Rough figures, taken from calculations and perturbed at random

N on O's site next to a vacancy of Ga in InGaZnO4 [P2/m] (an ordered alloy) was studied in approximate hybrid DFT (HSE06) (remark: the host may rearrange around N_O–v_Ga(+4); N_O–v_Ga(+4) may not be converged; the host may rearrange around N_O–v_Ga(+2)), where its transition level above valence band (+4/+2) equals 1.02 eV. Within approximate hybrid DFT (HSE06), B on Si's site next to interstitial H in β-Si3N4 [P63/m] is found to have a binding energy (positive if they attract) (B_Si(-1) + H_i(+1) → B_Si–H_i(0)) of 1.48 eV. Within approximate hybrid DFT (HSE06), a C–Ge defect pair (C_O–Ge_Ga) in β-Ga₂O₃ is found to have a binding energy (positive if they attract) (C_O(-2) + Ge_Ga(+1) → C_O–Ge_Ga(-1)) of 2 eV. A Sr–Ta defect pair (Sr_Hf–Ta_Hf) in monoclinic HfO₂ was studied in approximate hybrid DFT (HSE06) (remark: the host may rearrange around Sr_Hf–Ta_Hf(+2); the host may rearrange around Sr_Hf–Ta_Hf(+1)), where its transition level above valence band (+2/+1) equals 0.71 eV. Within approximate hybrid DFT (HSE06), an Y–Y defect pair (Y_Zr–Y_Zr) in monoclinic ZrO₂ [P2₁/c] is found to have a binding energy (positive if they attract) (Y_Zr(-1) + Y_Zr(-1) → Y_Zr–Y_Zr(-2)) of -0.4 eV. Within approximate hybrid DFT (HSE06), a Be–Zn defect pair (Be_Al–Zn_Al) in 2H-AlN is found to have a binding energy (positive if they attract) (Be_Al(-1) + Zn_Al(-1) → Be_Al–Zn_Al(-2)) of -0.52 eV. A Ga–Si defect pair (Ga_Al–Si_Al) in alpha-Al₂O₃ was studied in approximate hybrid DFT (HSE06), where its transition level above valence band (+1/-1) equals 6.66 eV. A B–vacancy defect pair (B_Mg–V_O) in B1 MgO was studied in approximate hybrid DFT (HSE06) (remark: B_Mg–v_O can rearrange into a lower defect), where its binding energy (positive if they attract) (B_Mg(-1) + v_O(0) → B_Mg–v_O(-1)) equals 0.89 eV. F on O's site next to Y on La's site in hexagonal La2O3 [P-3m1] was studied in approximate hybrid DFT (HSE06), where its binding energy (positive if they attract) (F_O(+1) + Y_La(0) → F_O–Y_La(+1)) equals -0.45 eV. Within approximate hybrid DFT (HSE06), C on O's site next to a vacancy of O in α-quartz SiO2 [P3221] (remark: C_O–v_O(+2) has rearranged away from the named sites; the host may rearrange around C_O–v_O(+2); a lower state of C_O–v_O(+2) may be missing; C_O–v_O(+2) may not be converged) is found to have a binding energy (positive if they attract) (C_O(0) + v_O(+2) → C_O–v_O(+2)) of 0.68 eV. Within approximate hybrid DFT (HSE06), C on B's site next to a vacancy of N in h-BN [P63/mmc] (remark: C_B–v_N can rearrange into a lower defect) is found to have a binding energy (positive if they attract) (C_B(-1) + v_N(-1) → C_B–v_N(-2)) of 3.8 eV. Within approximate hybrid DFT (HSE06), a C–La defect pair (C_O–La_Hf) in monoclinic ordered Hf₀.₅Zr₀.₅O₂ [Pc] (an ordered alloy) is found to have a binding energy (positive if they attract) (C_O(-2) + La_Hf(-1) → C_O–La_Hf(-3)) of -0.34 eV.